Surrogate-model predictions

1. alpha-aluminum(III) oxide (R-3c), O-site Te neighboring O-site Te: ML-predicted DFT-HSE06 association energy (isolated defects minus complex) for Te_{O}^0 + Te_{O}^0 -> (Te_{O}-Te_{O})^0 0.52 eV
2. molybdenite (moly disulfide) (P63/mmc), Mo-site La neighboring interstitial Be: estimated DFT-HSE06 association energy (isolated defects minus complex) for Fermi energy at the conduction band edge 0.31 eV
3. zinc-blende indium monophosphide (F-43m), In-site Mn neighboring In-site Zn: ML-estimated DFT-HSE06 association energy (isolated defects minus complex) for neutral pair from neutral constituents 0.55 eV
4. zinc-blende cadmium(II) telluride, Cr_{i} migration, q = +1: ML-DFT-r2SCAN migration barrier 0.5 eV
5. HfO2 (hafnium(IV) oxide) (Pca21), Hf-site Ni neighboring an O monovacancy: ML-estimated DFT-HSE06 association energy (isolated defects minus complex) for Ni_{Hf}^2- + V_{O}^0 -> (Ni_{Hf}-V_{O})^2- 0.87 eV
6. garnet Y3Al5O12, Nb_{i} migration, q = +3: estimated DFT-r2SCAN migration barrier 1.42 eV
7. BN (P63/mmc), Al migration by the interstitial mechanism, hexagonal, charge -1: estimated DFT-HSE06 migration barrier 0.41 eV
8. Si2N2O (Cmc21), N on O's site next to Sr on Si's site: ML-DFT-HSE06 (remark: shallow levels aren't counted) (0/-) CTL below the CBM 4.4 eV
9. wurtzite aluminium nitride (P63mc), N-site Se neighboring Al-site Sn: ML-DFT-HSE06 association energy (isolated defects minus complex) for neutral pair from neutral constituents 2.16 eV
10. zinc-blende boron monoarsenide, La–vacancy pair moving on the B sublattice, q = +1: surrogate DFT-r2SCAN migration barrier 4.13 eV
11. bixbyite diindium trioxide (Ia-3), O-site S neighboring O-site Te: estimated DFT-HSE06 (remark: shallow levels aren't counted) (6+/4+) CTL above the VBM 0.51 eV
12. monoclinic zirconium(IV) oxide (P21/c), Zr-site Ge neighboring O-site P: ML-DFT-HSE06 association energy (isolated defects minus complex) for Ge_{Zr}^0 + P_{O}^5+ -> (Ge_{Zr}-P_{O})^5+ 2.17 eV
13. wurtzite GaN (P63mc), S on N's site next to a vacancy of Ga: estimated DFT-HSE06 association energy (isolated defects minus complex) for neutral pair from neutral constituents 4.02 eV
14. zinc-blende gallium monophosphide, Mo_{i} migration, q = 0: ML-predicted DFT-r2SCAN migration barrier 1.14 eV
15. wurtzite zinc monoxide, Zn-site Ti neighboring interstitial Ni: ML-estimated DFT-HSE06 (remark: shallow levels aren't counted) (4+/3+) CTL above the VBM 0.2 eV
16. alpha-quartz silicon(IV) oxide, Si-site Ba neighboring a Si self-interstitial: ML-DFT-HSE06 association energy (isolated defects minus complex) for Ba_{Si}^2- + Si_{i}^+ -> (Ba_{Si}-Si_{i})^- 3.81 eV